Rough figures, taken from calculations and perturbed at random.

For the V_O-S_O associate in α-quartz SiO2 (remark: S_O–v_O(+2) has rearranged away from the named sites; S_O–v_O(+2) may not be converged), the trap level Et − Ev (0/2+) expected from approximate PBE0 is about 3.2 eV.
Entry for the V_Al-C_Al associate in α-Al2O3 (R-3c): approximate DFT (r2SCAN) trap level Et − Ev (1+/2+) = about 0.0 eV.
Within approximate DFT (r2SCAN), the trap level Et − Ev (0/2+) for C on O's site in hexagonal La2O3 (P-3m1) (remark: the host may rearrange around C_O(+2)) comes to 2.28 eV.
For the trap level Et − Ev (1−/0) for the Sc_Si-B_C associate in 4H-SiC (P6_3mc) (remark: B_C–Sc_Si can rearrange into a lower defect), the approximate DFT (r2SCAN) value is about 0.84 eV.
At the approximate hybrid DFT (HSE06) level, the trap level Et − Ev (4−/2−) for the H_i-F_O associate in wurtzite BeO (remark: some electrons of F_O–H_i(-4) may be the host's own; F_O–H_i(-4) may not be converged) is 8.9 eV.
Result for N on O's site next to Zn on Sn's site in rutile SnO2 (P42/mnm), approximate PBE0 level, trap level Et − Ev (2−/0): about 3.0 eV.
